Estimated by a model fitted to DFT

Po(100) (Pm-3m)/ZrSe2(0001) (P-3m1) interface; ML-r²SCAN+rVV10 (remark: this method failed a lab check: work of separation); work of separation: 0.4 J/m²
R-3m CaCN2(01-12) on Pnma NaMgF3(010); ML-r²SCAN+rVV10; work of separation: 0.9 J/m²
I-43m Pd16S7(110) on F-43m BP(110); ML-r²SCAN+rVV10 (remark: this method failed a lab check: work of separation); work of separation: 2.6 J/m²
I41md NbAs(103) on P63/mmc NiSb(10-10); ML-r²SCAN+rVV10; work of separation: 1.2 J/m²
NiSb(10-10) (P6_3/mmc)/Ti3AlC2(0001) (P6_3/mmc) interface; ML-r²SCAN+rVV10; work of separation: 3 J/m²
HfTe2(0001) (P-3m1)/PtGe2(110) (Pnnm) interface; ML-r²SCAN+rVV10; work of separation: 0.4 J/m²
Ru4Si3(001) (Pnma)/AgTcO4(001) (I4_1/a) interface; ML-r²SCAN+rVV10 (remark: this method failed a lab check: work of separation); work of separation: 1.7 J/m²
PdSb2(110) (Pa-3)/CaBr2(110) (Pnnm) interface; ML-r²SCAN+rVV10 (remark: this method failed a lab check: work of separation); work of separation: 0.5 J/m²
P6/mmm YB2(10-11) on R-3c Ga2O3(01-12); ML-r²SCAN+rVV10 (remark: this method failed a lab check: work of separation); work of separation: 2.2 J/m²
P-3m1 SrMg2As2(10-11) on R3m InGaZnO4(11-20); ML-r²SCAN+rVV10; work of separation: 1.2 J/m²
NbP(001) (I4_1md)/Tl2PtCl6(110) (Fm-3m) interface; ML-r²SCAN+rVV10 (remark: this method failed a lab check: work of separation); work of separation: 2.3 J/m²
P63/mmc Nb2AlC(10-10) on Pmn21 WTe2(001); ML-r²SCAN+rVV10; work of separation: 0.9 J/m²
Y(0001) coating on tetragonal zirconia-type HfO2(001); ML-r²SCAN+rVV10 (remark: this method failed a lab check: a work of adhesion's change between two substrates); work of separation: 2.2 J/m²
Ce(001) coating on Sc2O3(110); ML-r²SCAN+rVV10 (remark: this method failed a lab check: a work of adhesion's change between two substrates); work of separation: 1.4 J/m²
La2BiO2(101) (I4/mmm)/Al(111) (Fm-3m) interface; ML-r²SCAN+rVV10; work of separation: 1.2 J/m²
Fm-3m Fe3Al(110) on Pm-3m SrTl(111); ML-r²SCAN+rVV10; work of separation: 1.9 J/m²